README: all listed values are machine-learned estimates of what the stated method would give and should not be cited as calculations or measurements. Some random noise has been added.

Result for the H interstitial at the plane of contact between NiSi2 (fluorite type) and SiGe(001) (remark: an idealized interface), estimated r2SCAN level, dopant segregation energy (best interface site relative to the semiconductor interior, negative if the interface is preferred): about -0.87 eV.
The entry for one vanadium atom in an interstitial position at the plane of contact between Lu3Si5 and Ge(110) (remark: an idealized interface) records the estimated r2SCAN best-site segregation energy as about -2.3 eV.
The table lists the estimated r2SCAN dopant segregation energy (positive if the dopant prefers the semiconductor interior to every interface site) for Zn at a site normally held by Si at the junction of LaGe and Si(110) (remark: an idealized interface) as about -1.6 eV.
The predicted dopant segregation energy (best interface site relative to the semiconductor interior, negative if the interface is preferred) for Co at an interstitial site at the plane of contact between TiGe2 (C54) and Si(111) (remark: an idealized interface), using estimated r2SCAN, is -1.6 eV.
Q: What is the estimated r2SCAN interfacial segregation energy (energy at the preferred interface site, taking the semiconductor interior as zero) for a single Se atom replacing Ge at the interface between TiSi2 and Ge(001) (remark: an idealized interface)? A: -2.43 eV.
We consider Ge on the Si sublattice where Os meets Si(110) (remark: an idealized interface), for which the estimated r2SCAN interface segregation energy (lowest-energy interface site minus semiconductor bulk site) is -0.5 eV.
In estimated r2SCAN, the segregation energy associated with the PtGe2 (CaCl2 type)/Ge(111) interface with the Sn-on-Ge substitution (remark: an idealized interface) is -0.4 eV.
Applied to the TiNi2Ga/Si(001) interface with an extra Na atom between lattice sites (remark: an idealized interface), estimated r2SCAN gives the bulk-to-interface transfer energy (dopant energy at the best interface site minus that in the semiconductor) as -0.1 eV.
